Estimates, from a fitted model

Columns: ML-estimated bandgap [electron-volts]; ML-estimated polycrystalline bulk modulus [GPa]
Hf0.97Co0.03S2 2.01 39
B(SeO4)(OH) 5.17 30
strontium orthogermanate 5.08 90
PrHf3B4PF24 6.17 33
LiIn2TlSe4 1.80 29
SrAlGeF 0.89 61
Pb0.75Eu0.25Te0.5Se0.35S0.15 0.67 41
AgZn2AlSe4 (I-42m) 2.34 61
Cs3AlAs1.6Sb0.4 1.27 15
Rb2P2PtSe6 1.62 16
phosphorus pentasulfide (Pbcn) 3.00 10
KAl0.567B5.103 1.72 120
Rb3Ga3Si7Te20 1.32 19
Cs2Sn2.4Pt0.6Sb2S10 1.86 22
KVSnS5 (Pbam) 1.21 22
Rb2NaGaP2 1.58 26